Output of a DFT surrogate.

Calculations on Sr4MnTi3O12 (R-3m) with ML-r2SCAN+U yield a G of 119 GPa.
Calculations on Th$_{4}$Zr$_{6}$Si$_{5}$Pb$_{5}$O$_{40}$ (C2/c, No. 15) with ML-r²SCAN yield a G of 62 GPa.
With ML-r2SCAN+rVV10, we obtain for ZrTiBi$_{4}$ (C2/m, No. 12) a G of 36.2 GPa.
Calculations on SnNiF$_{6}$ (R-3, No. 148) with ML-r2SCAN+U yield a G of 32.7 GPa.